Estimated by a model fitted to DFT

compound, symmetry, system, theory, result
4H-SiC, -, interstitial Cr paired with a N interstitial, ML-predicted HSE06, binding energy (positive if they attract) (between neutral defects) 2.63 eV
Si-I, -, Fe_i-Na_i complex, estimated HSE06, binding energy of the +2 complex -0.25 eV
germanium, -, nearest-neighbor pair of Te on the Ge site and Bi in place of one Ge atom, estimated HSE06, binding energy when E_F lies at mid-gap -0.41 eV
monoclinic ZrO2, -, Ba_Zr-Cu_i pair, ML-predicted HSE06, pair binding energy (Ba_Zr(-2) + Cu_i(-1) → Ba_Zr–Cu_i(-3)) 0.17 eV
monoclinic HfO2, P21/c, P substituting for Hf as a nearest neighbour of Ca occupying one Hf site, ML-HSE06, defect-pair binding energy for Ca_Hf(0) + P_Hf(+1) + h⁺ → Ca_Hf–P_Hf(+2) 1.17 eV
zinc-blende ZnS, F-43m, Cl_S substitution paired with a Ga_S substitution, ML-estimated HSE06, charge-conserving binding energy for Cl_S(+1) + Ga_S(+1) → Cl_S–Ga_S(+2) -0.13 eV
zinc-blende GaSb, -, Ni_Ga-V_Ga complex, estimated HSE06, binding energy with the Fermi level at the valence band's top 0.3 eV
α-quartz SiO2, -, complex of substitutional Cd on the Si sublattice and Zr in place of one Si atom, ML-estimated HSE06, binding energy of the 0 complex 0.88 eV